Every entry in this file is a machine-learned estimate of what the listed functional would return, not a calculated or measured result. Some random noise has been added.

Going by surrogate HSE06 hybrid DFT, the binding energy (positive if they attract) (between neutral defects) for a defect pair of a substitutional As dopant and a substitutional Ca dopant in diamond cubic silicon (No. 227) should be about 1.99 eV.
What does surrogate r2SCAN meta-GGA give for the interfacial segregation energy (energy at the preferred interface site, taking the semiconductor interior as zero) of Ge on a host lattice site at the plane of contact between Y2Au and Si(001) (remark: an idealized interface)? -0.5 eV.
Estimated minimum segregation energy (interface minus semiconductor interior, at the most favourable site) for an extra Pt atom between lattice sites at the boundary between SiGe(001) and a film of Re (remark: an idealized interface) (surrogate r2SCAN meta-GGA): about -2.53 eV.
For Se occupying one Si site sitting between the RhSb (relaxed from COD 9009911) film and the Si(001) surface (remark: an idealized interface), the segregation energy (energy change on moving the dopant from inside the semiconductor to its most stable interface site) expected from surrogate r2SCAN meta-GGA is -2.13 eV.
Using surrogate HSE06 hybrid DFT, we find that the binding energy (energy cost of separating the pair) for neutral defects for the Cr–Nb complex (Cr_i–Nb_Ge) in diamond-cubic Ge is about 2.0 eV.
Based on surrogate r2SCAN meta-GGA, the bulk-to-interface segregation energy for an interface between RhGe and SiGe(110) containing a single As atom replacing Si (remark: an idealized interface) is estimated at -0.7 eV.
This section concerns the defect in diamond cubic Si (Fd-3m) made by adding W at an interstitial site to a monovacancy with four Be substituted in its first shell, whose trapping energy (energy released when the neutral cluster binds one more neutral interstitial) in surrogate HSE06 hybrid DFT is 2.7 eV.
We report the surrogate HSE06 hybrid DFT total binding energy (fully separated minus clustered, neutral charge states throughout) for the vacancy-dopant cluster Al2BiV in diamond-cubic Ge (Fd-3m) as about 2.7 eV.
Density functional theory with surrogate HSE06 hybrid DFT puts the binding energy (positive if they attract) (between neutral defects) for a defect pair of substitutional Cd on the Si site and substitutional Sc on the Ge site in zinc-blende GeSi (F-43m, cubic, alloy with ordered site occupancy) at 1.28 eV.
For Hf in an interstitial position complexed with Hf in an interstitial position (Hf_i–Hf_i) in germanium (Ge), the surrogate HSE06 hybrid DFT binding energy (positive if they attract) (between neutral defects) is 1.6 eV.
Turning to interstitial Cr next to interstitial S in diamond-cubic Ge (Fd-3m), the surrogate HSE06 hybrid DFT binding energy (positive if they attract) (between neutral defects) amounts to 0.99 eV.
The segregation energy (final minus initial energy as the dopant leaves the semiconductor interior for the best interface site) that surrogate r2SCAN meta-GGA assigns to an interstitial Mo atom at the interface between ErAs and Ge(110) (remark: an idealized interface) is about -2.1 eV.
Question: For Ge substituting for Si placed at the Pt2Ge-on-Si(001) interface (remark: an idealized interface), what is the segregation energy in surrogate r2SCAN meta-GGA? Answer: -0.15 eV.
The surrogate r2SCAN meta-GGA result for the minimum segregation energy (interface minus semiconductor interior, at the most favourable site) of an interstitial Ru atom at the interface of In on Si(110) (remark: an idealized interface) is -1.37 eV.
The binding energy (positive if they attract) (between neutral defects) that surrogate HSE06 hybrid DFT assigns to a defect pair of Bi at the P position and an O interstitial defect (Bi(P)–O(i)) in InP is 0.4 eV.
This section concerns a $\mathrm{H_{O}}$-$\mathrm{Ag_{i}}$ pair in cubic yttria (Ia-3, #206), whose binding energy (positive if they attract) (between neutral defects) in surrogate HSE06 hybrid DFT is 2.7 eV.
Note on the S-on-Ge substitution at the interface of Ge(110) with an overlayer of Gd3Si5 (remark: an idealized interface): segregation energy (minimum dopant energy over interface sites minus its energy within the semiconductor) with surrogate r2SCAN meta-GGA is -4.7 eV.
Note that the surrogate HSE06 hybrid DFT defect binding energy (pair and separate parts all uncharged, positive means bound) for Pd on the Mo sublattice next to the Zn-on-Mo substitution in 1L-MoS2 is 0.9 eV.
